Learned estimates of DFT results for possibly hypothetical materials (not simulated directly).

When SrPd4SbP2 (space group P4/mmm) is calculated with ML-r2SCAN meta-GGA, the least unscreened plasma energy over polarisations is 4.34 eV.
We ran ML-r2SCAN meta-GGA on Au₂GaZn₈ (space group C2/m) and found that its least unscreened plasma energy over polarisations is 6.40 eV.
We ran ML-r2SCAN meta-GGA on CaCuMg (space group Imm2) and found that its least unscreened plasma energy over polarisations is 4.47 eV.
We ran ML-r2SCAN meta-GGA on AuGa₅ (space group C2/m) and found that its least unscreened plasma energy over polarisations is 5.63 eV.
When Bi₃Sn (space group Im3̄m) is calculated with ML-r2SCAN+rVV10, the least unscreened plasma energy over polarisations is 8.33 eV.
When Ag₂Ga₃Te₃ (space group Cmcm) is calculated with ML-r2SCAN meta-GGA, the least unscreened plasma energy over polarisations is 1.27 eV.
When Pd5HfAs (space group P4/mmm) is calculated with ML-r2SCAN meta-GGA, the least unscreened plasma energy over polarisations is 2.56 eV.
We ran ML-r2SCAN meta-GGA on SrCa3Pd4 (space group Pmm2) and found that its least unscreened plasma energy over polarisations is 2.51 eV.
When Ca2Pt2As (space group Fdd2) is calculated with ML-r2SCAN meta-GGA, the least unscreened plasma energy over polarisations is 1.43 eV.
When Co₃Pt₂Sr (space group C2/m) is calculated with ML-r2SCAN meta-GGA, the least unscreened plasma energy over polarisations is 2.55 eV.
When Ca₃Sn₄Ti₄ (space group Immm) is calculated with ML-r2SCAN meta-GGA, the least unscreened plasma energy over polarisations is 0.95 eV.
When CaCu₆Pt₄ (space group P6̄m2) is calculated with ML-r2SCAN meta-GGA, the least unscreened plasma energy over polarisations is 4.08 eV.